indium phosphide/In0.125Ga0.875Sb interface (substrate: InP(110)) / ML-HSE06+SOC (remark: this method failed a lab check) / conduction band offset ΔE_c (positive if lower in InP) 0.32 eV
kesterite SnZnCuAgSe4, aluminum dopant on a zinc site (AlZn) / ML-r2SCAN+rVV10 with HSE06 band edges (remark: further charges may be stable) / (0/+) level relative to the valence band maximum 0.71 eV
amorphous Si51N49 oxynitride with 31% N / an ML model of a learned potential / ρ_mass 3.16 g/cm^3
bilayer of AgAlP2Se6 / ML-r2SCAN+rVV10 (remark: this method failed a lab check) / interfacial work of separation 0.257 J m-2
melt-quenched amorphous Si–S (31 at.% Si and 69 at.% S) / ML-r2SCAN+rVV10 (remark: a learned potential made the glass) / Young's modulus of elasticity 11.9 GPa
amorphous Ge22Sb11Se49Te18 / ML-r2SCAN+D3 (remark: a learned potential made the glass) / formation energy -0.12 eV atom⁻¹
Ba2PdMgSb2 (P-6m2) / ML-r2SCAN+rVV10 / enthalpy of formation -1.06 eV atom⁻¹
Tm3Ni3Zn (Cmcm) / ML-r2SCAN meta-GGA / enthalpy of formation -0.48 eV atom⁻¹
TcRb2P2O6 (I4/mmm, #139) / ML-r2SCAN meta-GGA / shear modulus μ 28.7 GPa
AlLaSrO4 (P212121, #19) / ML-r2SCAN, quasi-harmonic to first order / direction-averaged linear expansion coefficient α_L(300 K) computed with the r2SCAN functional 10.2 10⁻⁶/K
Th13N14 (P-1, #2), (10-1) face / ML-r2SCAN meta-GGA / specific surface energy 1.16 J m-2
β-Ga2O3/β-Al1.5Ga0.5O3 interface (substrate: β-Al0.75Ga1.25O3(010)) / an ML model of a dielectric-dependent hybrid+SOC (remark: this method failed a lab check) / conduction band offset ΔE_c (positive if lower in β-Ga2O3) 1.55 eV
monolayer MoS2 on Ni(100) / ML-r2SCAN+rVV10 with HSE06 band edges (remark: this method failed a lab check) / Schottky barrier to the conduction band 0.82 eV
Ba3Y2Cu2PtO10 (C2/m), (11-1) surface, from the bulk band edges / ML-r2SCAN meta-GGA / ionization energy 3.69 eV
melt-quenched amorphous Zr-La-O-N (cation ratio Zr:La = 95:5, N/(N+O) = 0.71) / ML-r2SCAN+rVV10 (remark: a learned potential made the glass) / mass density ρ_m 5.60 g/cm^3
melt-quenched amorphous titanium zirconium oxide (Zr/(Ti+Zr) = 0.24) / ML-r2SCAN with HSE06's shift (remark: a learned potential made the glass; this method failed a lab check) / predicted optical band gap E_g from the Tauc plot 4.08 eV
InScCa2O5 (Cmc21, #36) / ML-r2SCAN meta-GGA / effective mass (holes) 3.05 mₑ
scandium monosilicide (111) deposited on cadmium fluoride (111), coincidence cell 3 / ML-r2SCAN+rVV10 (remark: this method failed a lab check) / separation work 1.36 J m-2
amorphous Ta69Cu31 oxide / ML-r2SCAN+rVV10 (remark: a learned potential made the glass) / mass density ρ_m 7.39 g/cm^3
Ni8Te4As2PdPt (P2221) / ML-r2SCAN meta-GGA / predicted band gap 0.00 eV
crystalline Tc3Al gate electrode on a-HfO2 / ML-r2SCAN meta-GGA (remark: a learned potential made the glass) / rigid work of separation 2.01 J m-2
SnSr2Se4 (P21/m, #11) / ML-r2SCAN meta-GGA / r2SCAN high-frequency relative permittivity 5.86
Al8O7Br8 (P21/m) / ML-HSE06 hybrid DFT / predicted band gap 3.28 eV
K2TlInAu4Se4 (I222), (010) surface / ML-r2SCAN meta-GGA / ionization energy 5.16 eV